Estimates for ideal, clean interfaces

According to surrogate r2SCAN+rVV10, TaN (10-11) [P-6m2] on tetragonal Pr2O2Te (101) (remark: this method failed a lab check: work of separation) has a work of separation (WoS) of 2.06 J/m².